Estimates, from a fitted model

# ML-estimated φ [eV]; ML-estimated bulk modulus [GPa]; ML-estimated maximum zone-centre phonon frequency [wavenumbers]
Ho$_{0.7}$Er$_{0.3}$ (No. 194) 3.15 42.2 130
AlGeS 5.21 33.8 450
Cd(LuTe2)2 4.65 45.4 170
CeGa$_{1.9}$Si$_{0.1}$ 3.28 75 260
ScAg3S3 4.84 64 330
Ni0.9Co0.1C0.91 5.00 223 890
La$_{2}$CdSe$_{4}$ 4.41 60 210